Estimated by a model fitted to DFT

ZnTe (space group F-43m, cubic), Co_i migration, zinc-blende, neutral
functional: ML-DFT-HSE06
migration barrier: 0.29 eV

diamond cubic Si (space group Fd-3m), vacancy of Si next to interstitial vanadium (V, which isn't a vacancy)
functional: ML-DFT-HSE06
binding energy of the complex (n-type limit, EF = Ec, > 0 is attractive): 2.85 eV

HfZrO4 (space group Pc), La on Zr's site next to Mn on Hf's site, an ordered alloy
functional: ML-predicted DFT-HSE06
binding energy of the complex (La_Zr′ + Mn_Hf^{×} → (La_Zr–Mn_Hf)′, > 0 is attractive): 0.22 eV

B1 MgO, Zr-for-Mg substitution neighboring a Ca-for-Mg substitution (ZrMg–CaMg)
functional: ML-DFT-HSE06
binding energy of the complex (Ca_Mg^{×} + Zr_Mg^{×} → (Ca_Mg–Zr_Mg)^{×}, > 0 is attractive): 0.18 eV